Values estimated by a neural network (not first-principles results):

ML-DFT-r2SCAN run on Hf₂Ti₃In₅Cu₅S₁₅ (space group I222, #23) finished: bulk modulus B = 31.5 GPa
ML-r²SCAN+rVV10 with HSE06 band edges run on Ga(010) contact to monolayer SnS₂ (remark: this method failed a lab check) finished: ΦBn = 0.77 eV